Surrogate-model predictions

A N_i interstitial beside an extra, interstitial N atom in monoclinic HfO2 was studied in ML-estimated HSE06, where its fixed-charge binding energy (q = +2) equals 1.54 eV. Within surrogate HSE06, Mo on Al's site next to interstitial N in rhombohedral LaAlO3 in R-3c (remark: shallow levels aren't counted) is found to have a -1/-2 transition level relative to the CBM (downward) of 0.25 eV. A nearest-neighbor pair of interstitial Ni and a N atom occupying an O site in cubic Y2O3 in Ia-3 was studied in estimated HSE06 (remark: shallow levels aren't counted), where its transition level for +6/+5 relative to the VBM equals 0.49 eV. Within ML-predicted HSE06, the C_Ga-Co_i complex in wurtzite GaN (remark: shallow levels aren't counted) is found to have a +3/+2 ionization level above the VBM of 1.01 eV. Within estimated HSE06, the Ag_Hf-As_O complex in Hf0.5Zr0.5O2 in hafnia's polar orthorhombic form, with Hf and Zr in alternate (001) planes is found to have an energy lowering upon pairing, Ag_Hf(-3) + As_O(-1) → Ag_Hf–As_O(-4) of 0.03 eV. Within ML-predicted HSE06, a complex of arsenic in place of one nitrogen atom and substitutional gallium on the aluminum sublattice in wurtzite AlN (remark: shallow levels aren't counted) is found to have a transition level above valence band (+3/+2) of 0.48 eV. A vacancy of W next to interstitial F in bulk 2H-WS2 was studied in ML-estimated HSE06, where its binding energy of the complex formed via v_W(-1) + F_i(-1) → v_W–F_i(-2) equals 0.31 eV. Boron incorporated on the carbon sublattice complexed with vanadium incorporated on the carbon sublattice in 4H-carborundum was studied in estimated DFT-HSE06 (remark: shallow levels aren't counted), where its E(0/−) - E_VBM equals 2.38 eV. A single H interstitial and a single Ba atom replacing La side by side in hexagonal La2O3 was studied in estimated HSE06 (remark: shallow levels aren't counted), where its energy of the +1/0 transition above the valence band top equals 0.62 eV. The Cu-on-Zn substitution and Mn substituting for Zn on neighbouring sites in zincite (ZnO) was studied in ML-estimated HSE06 (remark: shallow levels aren't counted), where its transition level above valence band (+1/0) equals 0.95 eV. Within ML-HSE06, interstitial Cl next to interstitial Mn in silicon (remark: shallow levels aren't counted) is found to have a +2/+1 thermodynamic level (from VBM) of 0.51 eV. Within estimated HSE06, P substituting for O and Sc at a site normally held by Be on neighbouring sites in wurtzite BeO in P63mc (remark: shallow levels aren't counted) is found to have a transition level above valence band (+4/+3) of 0.79 eV.